Machine-learning estimates:

Formula	Space group	Method	Coefficient α of the SOC-induced valence-band spin splitting [eV Å]
CsCrSnS4	Pm	ML-r2SCAN + SOC	0.0691
rhombohedral Sn₁₅HfS₃₂	R3̄m, #166	ML-r2SCAN + SOC	0.0000
LiErSnO4	Pnma	ML-r2SCAN + SOC	0.0000
tetragonal Sc₂TeS₄	I4/m, #87	ML-r2SCAN + SOC	0.0000
NdAgS2	R-3m	ML-r2SCAN + SOC	0.0000
rhombohedral PaFrSe₃	R3̄, #148	ML-r2SCAN + SOC	0.0000
monoclinic Ag₃RbCs₂Br₆	P2₁, #4	ML-r2SCAN + SOC	0.0925
triclinic C₆H₃N₂SBr	P1̄, #2	ML-r2SCAN + SOC	0.0000
Ca2AgScS4	P2/m	ML-r2SCAN + SOC	0.0000
rhombohedral Au₃KRb₂As₂	R3̄m, #166	ML-r2SCAN + SOC	0.0000
trigonal Bi₄CuYBaTe₉	P3̄m1, #164	ML-r2SCAN + SOC	0.0000
orthorhombic Al₂CaTe₄	Cccm, #66	ML-r2SCAN + SOC	0.0000
S7Cs4Se2F2	P-1	ML-r2SCAN + SOC	0.0000
Pb2ZrGeSe6	Pm	ML-r2SCAN + SOC	0.3211
orthorhombic tellurium trioxide	Cmcm, #63	ML-r2SCAN + SOC	0.0000
trigonal CdSr₂Br₆	P3̄1m, #162	ML-r2SCAN + SOC	0.0000
orthorhombic Ga₂Zn₂Al₂Sc₂O₁₁	Ama2, #40	ML-r2SCAN + SOC	0.0317
trigonal HfPtTeSe₆	P3̄1c, #163	ML-r2SCAN + SOC	0.0000
monoclinic TiLiO₂F	C2/m, #12	ML-r2SCAN + SOC	0.0000
tetragonal SnHfO₄	I4₁/a, #88	ML-r2SCAN + SOC	0.0000
orthorhombic InCaLiF₆	Pna2₁, #33	ML-r2SCAN + SOC	0.0586
monoclinic Sr₂Ge₂S₅	Pm, #6	ML-r2SCAN + SOC	0.0827
monoclinic YBa₃Sb₃	C2/c, #15	ML-r2SCAN + SOC	0.0000
trigonal K₂SnAs₂O₈	P3̄, #147	ML-r2SCAN + SOC	0.0000